- ZnSe<sub>1−x</sub>Te<sub>x</sub> (x = 0.0625)/GaP heterojunction, (001) orientation, at the in-plane lattice constant of GaAs: ML-HSE06 + SOC (remark: this method failed a lab check) E<sub>c</sub>(second layer) - E<sub>c</sub>(first layer) -0.06 eV
- triclinic AuBiBr<sub>6</sub> [P-1]: ML-r2SCAN+rVV10 m<sub>h</sub> 2.61 m_e
- cubic BiHf<sub>6</sub>Pt [Pm-3]: ML-DFT (r2SCAN) plasma frequency 2.73 eV
- YMo2N3 [P-3], Mo and N on each other's sites, charge: 0: ML-DFT (r2SCAN) energy required to interchange two atoms on nearby lattice sites 7.67 eV
- Al<sub>x</sub>Ga<sub>1−x</sub>As (x = 0.4375)/In<sub>0.125</sub>Ga<sub>0.875</sub>As<sub>0.1875</sub>P<sub>0.8125</sub> heterojunction, (001) orientation, at the in-plane lattice constant of Al<sub>0.375</sub>Ga<sub>0.625</sub>As: ML-HSE06 + SOC (remark: this method failed a lab check) E<sub>c</sub>(second layer) - E<sub>c</sub>(first layer) -0.15 eV
- (Al<sub>0.51</sub>Sc<sub>0.28</sub>Ga<sub>0.21</sub>)<sub>2</sub>O<sub>3</sub> glass: ML-DFT (r2SCAN) (remark: a learned potential made the glass) ΔE<sub>f</sub> -3.09 eV/atom
- hexagonal H<sub>39</sub>Ni<sub>2</sub>Ra<sub>5</sub>Tc<sub>3</sub> [P6<sub>3</sub>/mmc]: ML-DFT (r2SCAN) m<sub>h</sub> 9.9 m_e
- Cs2SnI2Cl2 [I4/mmm], interstitial H: an ML model of the study of a defect (r2SCAN+rVV10, against HSE06's band edges) (remark: further charges may be stable) defect formation energy at mid-gap under the most favorable growth conditions 1.75 eV